Surrogate-model predictions for materials that may not exist (not calculations):

Compound; Space group; System; Theory; Surface formation energy [J/m2]
BaSrLuBiO6; F-43m; (110) surface; ML-r2SCAN meta-GGA; 1.25
strontium gallium silicide Sr2GaSi; P2_1/m; (1 0 -1) surface plane; ML-r2SCAN meta-GGA; 0.52